# Neural-network predictions for possibly hypothetical materials

[ML-r2SCAN+rVV10] Cs₂PdSe₁₆ (space group P4̄b2): m_e* (DOS) = 1.3 mₑ
[ML-DFT-r2SCAN] double perovskite Sr₂SmSbO₆: m_e* (DOS) = 0.5 mₑ